Estimated by a model fitted to DFT

beta-Ga2O3, nearest-neighbour pair of the Hf-on-Ga substitution and the Mo_Ga substitutional defect by ML-predicted HSE06 (remark: shallow levels aren't counted) => thermodynamic charge transition level (+3/+2) from the valence band 1.69 eV
wurtzite AlN, Ag_Al-Nb_Al complex by estimated HSE06 (remark: shallow levels aren't counted) => transition level above valence band (+1/0) 1.29 eV
HfZrO4 in Pc, complex of a vacancy on the Hf sublattice and an extra F atom between lattice sites at nearest-neighbour separation, an ordered alloy by ML-predicted HSE06 (remark: shallow levels aren't counted) => ε(0/-1) above the valence band maximum 1.07 eV
C in Fd-3m, Cl_C-Mg_C complex by surrogate HSE06 (remark: shallow levels aren't counted) => ε(+2/+1) referenced to the valence band edge 1 eV
monoclinic ZrO2, substitutional Se on the O sublattice beside a Ca_Zr substitution by ML-predicted HSE06 (remark: shallow levels aren't counted) => +2/0 thermodynamic level (from VBM) 1.52 eV
monoclinic HfO2, Ca at a Hf site paired with a Ni_i interstitial by ML-estimated HSE06 (remark: shallow levels aren't counted) => E(+1/0) − E_VBM 1.7 eV
bulk hexagonal BN, Ag on B's site next to interstitial F by surrogate HSE06 (remark: shallow levels aren't counted) => transition level above valence band (-2/-3) 3.76 eV
germanium, single O interstitial with Zn substituting for Ge as its nearest neighbour by surrogate HSE06 (remark: shallow levels aren't counted) => thermodynamic charge transition level (-1/-2) from the valence band 0.1 eV
4H-SiC in P63mc, single O atom replacing C in the first coordination shell of interstitial Ni by surrogate HSE06 (remark: shallow levels aren't counted) => 0/-1 charge-state transition energy above the VBM 2.93 eV
low quartz (SiO2), complex of a vacant O site and a H_i interstitial by ML-HSE06 (remark: shallow levels aren't counted) => location of ε(0/-1) above the valence band edge 5.58 eV
α-Al2O3 in R-3c, B on Al's site next to Cl on O's site by ML-predicted HSE06 (remark: shallow levels aren't counted) => transition level above valence band (+1/-1) 6.68 eV
hexagonal La2O3, Si substituting for La paired with the Si-on-La substitution at nearest-neighbour distance by ML-HSE06 (remark: shallow levels aren't counted) => energy of the +2/0 transition above the valence band top 4.44 eV